At the ML-r2SCAN+rVV10 with HSE06 band edges level, a film of triclinic CaGe2O5 (100) on cubic SrS (100), fit 2 shows a VBO (CaGe2O5 − SrS) of -2.33 eV. At the ML-r2SCAN+rVV10 with HSE06 band edges level, a film of cubic BeSe (110) on tetragonal Ba3SiO5 (110) shows a VBO (BeSe − Ba3SiO5) of 0.64 eV. At the ML-r2SCAN+rVV10 with HSE06 band edges level, a film of tetragonal NbO2 (100) on cubic RbAu (110) shows a VBO (NbO2 − RbAu) of -0.69 eV. At the ML-r2SCAN+rVV10 with HSE06 band edges level, a film of cubic Mg2GeO4 (111) on 4H SiC (10-10), fit 3 shows a VBO (Mg2GeO4 − SiC) of -2.75 eV. At the ML-r2SCAN+rVV10 with HSE06 band edges level, P-3m1 SrMg2Bi2(0001) on Imm2 SrSi6N8(010) shows a VBO (SrMg2Bi2 − SrSi6N8) of 2.16 eV. At the ML-r2SCAN+rVV10 with HSE06 band edges level, a film of trigonal La2O2Se (0001) on monoclinic Nb2O5 (001) shows a VBO (La2O2Se − Nb2O5) of 2.30 eV. According to ML-r2SCAN+rVV10 with HSE06 band edges, a film of cubic CaO (100) on cubic LuN (100) has a VBO (CaO − LuN) of -2.36 eV. According to ML-r2SCAN+rVV10 with HSE06 band edges, a film of orthorhombic KNbO3 (100) on hexagonal InN (11-20) has a VBO (KNbO3 − InN) of -2.00 eV. According to ML-r2SCAN+rVV10 with HSE06 band edges, a film of hexagonal BN (0001) on rhombohedral Al2O3 (11-23) has a VBO (BN − Al2O3) of 0.17 eV. According to ML-r2SCAN+rVV10 with HSE06 band edges, a film of tetragonal BaSe3 (001) on cubic RbH (110), fit 3 has a VBO (BaSe3 − RbH) of -0.50 eV. At the ML-r2SCAN+rVV10 with HSE06 band edges level, F-43m AlSb(110) on Fmmm Cs2P3(111) shows a VBO (AlSb − Cs2P3) of -0.28 eV. According to ML-r2SCAN+rVV10 with HSE06 band edges, a film of cubic LaN (100) on orthorhombic CaZrO3 (001), fit 2 has a VBO (LaN − CaZrO3) of 2.86 eV.